Formula & Symmetry & Case & Method & Remark & Result \\
\hline
crystalline IrRu on top of ZrO$_2$ & - & - & ML-r²SCAN & a learned potential made the glass; this method failed a lab check & effective work function 4.76 eV \\
iron indium silicide (FeIn$_3$Si$_2$) & Pbcn, No. 60 & (001) face & ML-r²SCAN & - & work function 4.15 eV \\
Ba-Mg-Zn-Al compound Ba$_2$Mg$_6$ZnAl & R$\bar{3}$m, No. 166 & - & ML-r²SCAN & - & plasma frequency 2.53 eV \\
F$_{18}$La$_2$MnRb$_6$Sr & P2$_1$, No. 4 & - & ML-r²SCAN+U and HSE06 & - & electronic permittivity 2.12 \\
lanthanum scandium aluminum oxide (La$_2$ScAlO$_6$) & P2$_1$/c, No. 14 & - & ML-HSE06 & - & electronic permittivity 4.27 \\
ErMn13Al4Zn2Fe2 & P21 & (101) surface & ML-r²SCAN & - & adsorption energy of N by r2SCAN -1.85 eV \\
c-BN(100) with a cubic Rb$_2$SnCl$_6$(110) overlayer, lattice match 2 & - & - & ML-r²SCAN+rVV10 with HSE06 band edges & - & valence offset (film less substrate) -1.96 eV \\
HfLaO$_5$Sb (112) surface & P4/mmm, No. 123 & - & ML-r²SCAN+rVV10 & - & surface energy 0.71 J/m2 \\